Estimates, from a fitted model

The room-temperature ML-estimated polycrystalline shear modulus in LaPS4 is 21.3 GPa.

Working with Be2O10SiSm4? Remember its ML-estimated shear modulus is 78 GPa.

Right, the ML-estimated shear modulus of F4MgMn is 37.9 GPa.